# Neural-network predictions

ML-DFT (r2SCAN) run on Mn2Nb5Ni3Ge9 (P-6) finished: bulk modulus K = 150 GPa
ML-r²SCAN+rVV10 run on amorphous Zn54Si32B14 oxide (remark: a learned potential made the glass) finished: material density = 3.82 g/cm^3
ML-DFT (r2SCAN) run on cadmium uranium oxide Cd2UO5 (C2/c) finished: me* = 30 m₀
ML-DFT (r2SCAN) run on interface between crystalline Ni3Ir and amorphous Al2O3 (remark: a learned potential made the glass; this method failed a lab check) finished: gate electrode EWF = 4.99 eV
ML-r²SCAN+rVV10 run on Nb2CS2/1L-antimonene contact finished: work of adhesion W_adh for rigid separation = 0.30 J m-2
ML-PBEsol + SOC run on rhodium tin boride Rh6Sn5B2 (P-62m) finished: resistivity ρ at 300 K = 21.3 μΩ cm
ML-DFT (r2SCAN) run on aluminium (Al) (I41/amd), dilute solid solution of titanium finished: impurity solution energy relative to its pure element = -1.10 eV
ML-r²SCAN, quasi-harmonic to first order run on TaRu3 (Immm) finished: r²SCAN orientation-averaged coefficient of linear thermal expansion at 300 K = 7.0 ×10⁻⁶ K⁻¹
ML-DFT (r2SCAN) run on copper cadmium germanium selenide (Cu2CdGeSe4) (I-42m) finished: me* = 0.069 m₀
ML-DFT (r2SCAN) run on Sr2Bi2O5 (Pnma), neutral Bi vacancy, Bi-rich finished: energy of formation = 4.83 eV
ML-r²SCAN+rVV10 with HSE06 band edges run on FeAl2S4 (Fd-3m), Sn on S's site, in the growth that favours it most (remark: further charges may be stable) finished: defect formation enthalpy with the Fermi energy at midgap = 3.15 eV
ML-r²SCAN+U run on barium yttrium molybdenum oxide Ba2YMoO6 (P21/c) finished: me* = 0.93 m₀